amorphous Hf44Zr29Ta27 oxide
functional: ML-r2SCAN with HSE06's shift
remark: a learned potential made the glass; this method failed a lab check
estimated Tauc band gap: 4.91 eV

amorphous Ge39Sb15Si43S3
functional: ML-r2SCAN with HSE06's shift
remark: a learned potential made the glass; this method failed a lab check
estimated Tauc band gap: 0.63 eV

amorphous As0.4Sb0.06Se0.13S0.41
functional: ML-r2SCAN with HSE06's shift
remark: a learned potential made the glass; this method failed a lab check
estimated Tauc band gap: 1.71 eV

amorphous Ta57Hf28Zr15 oxide
functional: ML-r2SCAN with HSE06's shift
remark: a learned potential made the glass; this method failed a lab check
estimated Tauc band gap: 4.78 eV